# ML estimates for real and hypothetical materials

Calculations on CoAl(110) on Mg-terminated KMgF3(001) (cubic perovskite type) with ML-r2SCAN+rVV10 (remark: this method failed a lab check) yield a work of separation of 0.46 J/m².
Calculations on Ir(001) on TiO2-terminated SrTiO3(001) (cubic perovskite type) with ML-r2SCAN+rVV10 (remark: this method failed a lab check) yield a work of separation of 1.91 J/m².
With ML-r2SCAN+rVV10, we obtain for Tl(0001) on SrF2(111) (fluorite structure) (remark: this method failed a lab check) a work of separation of 0.31 J/m².
With ML-r2SCAN+rVV10, we obtain for Co(0001) on MoB(110) (α-MoB type) (remark: this method failed a lab check) a work of separation of 4.12 J/m².